# A fitted model's guesses

Calculations on crystalline AgNi on amorphous ZrO2 with 4.5 O/nm² between them with ML-r2SCAN (remark: a learned potential made the glass) yield an unrelaxed work of adhesion of 2.41 J m⁻².

Calculations on SiZr on amorphous SiO2 with ML-r2SCAN (remark: a learned potential made the glass) yield an unrelaxed work of adhesion of 1.23 J m⁻².

Calculations on GaSc on amorphous SiO2 with ML-r2SCAN (remark: a learned potential made the glass) yield an unrelaxed work of adhesion of 2.22 J m⁻².

Calculations on Ni3W on amorphous HfO2, with 7 O/nm² at the interface with ML-r2SCAN (remark: a learned potential made the glass) yield an unrelaxed work of adhesion of 2.74 J m⁻².

Calculations on Rh3Mg on amorphous Al2O3 with ML-r2SCAN (remark: a learned potential made the glass) yield an unrelaxed work of adhesion of 2.00 J m⁻².

Calculations on Mo3Sc on amorphous ZrO2 with ML-r2SCAN (remark: a learned potential made the glass) yield an unrelaxed work of adhesion of 3.87 J m⁻².

Calculations on TiV on amorphous ZrO2 with ML-r2SCAN (remark: a learned potential made the glass) yield an unrelaxed work of adhesion of 4.44 J m⁻².

With ML-r2SCAN, we obtain for crystalline V3Ta on amorphous HfO2 (remark: a learned potential made the glass) an unrelaxed work of adhesion of 3.71 J m⁻².